Crystal & Symmetry & System & Functional & Remark & Result \\
\hline
InPt$_{3}$La$_{2}$ & I$\bar{4}$m2, no. 119 & - & ML-r²SCAN & - & plasma frequency 3.33 eV \\
PtLi$_{2}$S$_{2}$ & Immm, no. 71 & - & ML-r²SCAN & - & electron effective mass 0.49 mₑ \\
fcc Au & - & dilute-limit Mn incorporation & ML-r²SCAN & - & solution energy referenced to the solute's elemental chemical potential -0.88 eV \\
HfSc$_{2}$N$_{3}$ & C2/m, no. 12 & - & ML-r2SCAN, quasi-harmonic to first order & - & mean linear thermal expansion coefficient at 300 K from r2SCAN 6.8 ×10⁻⁶ K⁻¹ \\
Ni$_{5}$In$_{2}$CrNbNd$_{2}$ & R3m, no. 160 & - & ML-PBEsol & - & room-temperature resistivity 111 μΩ-cm \\
non-crystalline Te$_{0.53}$Se$_{0.28}$As$_{0.12}$Sb$_{0.07}$ & - & - & ML-HSE06 & a learned potential made the glass & predicted bandgap energy with band tails omitted 1.33 eV \\
CuYbSi(0001) & P6$_{3}$/mmc, no. 194 & - & ML-r²SCAN & - & E$_{vac}$ − E$_{F}$ 2.32 eV \\
monolayer WS$_{2}$ supported on Nb(100) & - & - & ML-r2SCAN+rVV10 & - & unrelaxed work of separation W$_{sep}$ 2.01 J/m^2 \\